1. Pb4Sn2TaAsO13 (Pc, No. 7), (210) surface: ML-DFT (r2SCAN) γ_surf 0.96 J/m2
2. CaSc2Si2 (Pnma), (031) surface: ML-r2SCAN+rVV10 γ_surf 1.34 J/m2
3. La3Pt4Ba7 (C2/m), (20-1) surface: ML-DFT (r2SCAN) γ_surf 0.33 J/m2
4. Sr5Bi3O11 (P-1, No. 2), (010) surface: ML-DFT (r2SCAN) γ_surf 0.65 J/m2
5. Sr5Ag3 (C2/m), (001) surface: ML-DFT (r2SCAN) γ_surf 0.43 J/m2
6. Cr4N5 (I4/m, No. 87), (100) surface: ML-DFT (PBEsol) γ_surf 1.34 J/m2
7. Hf7Nb2N9 (P-1), (-212) surface: ML-DFT (PBEsol) γ_surf 1.68 J/m2
8. Be5Te3Se2 (I-4m2, No. 119), (001) surface: ML-DFT (r2SCAN) γ_surf 0.67 J/m2